Surrogate-model predictions

{"formula": "Cmcm ScGe (001)/I4_1md NbAs (101)", "xc": "surrogate r2SCAN+rVV10", "W_sep [J m-2]": 2.31}
{"formula": "F-43m BeTe(111)B on Fm-3m Na2Se(111)", "xc": "surrogate r2SCAN+rVV10", "W_sep [J m-2]": 0.65}
{"formula": "Pnnm RuSb2 (010)/P6_3mc InN (11-20)", "xc": "surrogate r2SCAN+rVV10", "W_sep [J m-2]": 1.29}
{"formula": "Pm-3m YZn (100)/R-3m NaScO2 (0001)", "xc": "surrogate r2SCAN+rVV10", "remark": "this method failed a lab check: work of separation", "W_sep [J m-2]": 0.61}
{"formula": "P4/nmm CuMnAs (100)/P6_3/mmc Ho (10-11)", "xc": "surrogate r2SCAN+rVV10", "W_sep [J m-2]": 2.81}
{"formula": "Pm-3m Sc3InN (100)/Pm-3m LaPd3 (100)", "xc": "surrogate r2SCAN+rVV10", "W_sep [J m-2]": 3.58}
{"formula": "Pm-3m HoTl (110)/P4_2/n Nb3Si (110)", "xc": "surrogate r2SCAN+rVV10", "W_sep [J m-2]": 3.02}
{"formula": "Pm-3n V3Sn (110)/P-3m1 TiTe2 (0001)", "xc": "surrogate r2SCAN+rVV10", "W_sep [J m-2]": 2.35}
{"formula": "Pnnm PtGe2 (101)/Fm-3m GeTe (110)", "xc": "surrogate r2SCAN+rVV10", "remark": "this method failed a lab check: work of separation", "W_sep [J m-2]": 1.12}
{"formula": "Pnma IrSi (101)/F-43m ScNiBi (110)", "xc": "surrogate r2SCAN+rVV10", "remark": "this method failed a lab check: work of separation", "W_sep [J m-2]": 2.53}
{"formula": "P-6m2 MoC(10-10) on I-42d CuAlS2(110)", "xc": "surrogate r2SCAN+rVV10", "remark": "this method failed a lab check: work of separation", "W_sep [J m-2]": 1.44}
{"formula": "Fm-3m LaMg3(100) on Fm-3m YSb(100)", "xc": "surrogate r2SCAN+rVV10", "W_sep [J m-2]": 1.16}